ML-r²SCAN predicts that Bi₂MgS₄ (No. 12) has a shear modulus μ of 17 GPa.
ML-r²SCAN predicts that MgTa2TiMo2Ir2 (Cm) has a shear modulus μ of 107 GPa.
ML-r2SCAN+rVV10 predicts that Cu₂CdSnTe₂N₂ (No. 1) has a shear modulus μ of 19 GPa.
ML-r²SCAN predicts that In2GaP3 (I-4m2) has a shear modulus μ of 40 GPa.
ML-r²SCAN gives Ba₇Hf₄O₁₅ (No. 139) a shear modulus μ of 68 GPa.
ML-r²SCAN predicts that Rb₂AlBO₄ (No. 216) has a shear modulus μ of 65 GPa.
ML-r²SCAN gives SrTbSb (No. 139) a shear modulus μ of 28 GPa.
ML-r²SCAN gives CaScNi₄ (No. 216) a shear modulus μ of 54 GPa.
ML-r2SCAN+rVV10 gives K2SrCd2S4 (C2/m) a shear modulus μ of 15 GPa.
ML-r²SCAN gives La₂Pd₃Rh₄ (No. 63) a shear modulus μ of 51 GPa.
ML-r²SCAN predicts that Ba₂PdGa (No. 38) has a shear modulus μ of 7 GPa.
ML-r²SCAN gives Ba₄Ni₂C₅ (No. 25) a shear modulus μ of 24 GPa.